Estimates, from a fitted model

For each compound: ML-estimated ionization potential I_p [eV]; ML-estimated highest phonon frequency [meV]; ML-estimated Debye temperature θ_D [kelvins]
ZrS₁.₈₁Se₀.₁₉ | 6.8 42 271
GeH₆CNCl₃ | 7.3 350 213
Li2.95Na0.05Sb | 3.9 50 356
Sr₀.₆Ba₀.₄Zn₂P₂ | 4.6 38 331
FeI₃ (iron(III) iodide) (R-3) | 6.1 26 121
H₂Se (hydrogen selenide) | 6.6 380 166
Br₄Cs₆Se | 4.4 14 127
Ca₀.₉₈La₀.₀₂TiO₃ | 7.1 97 634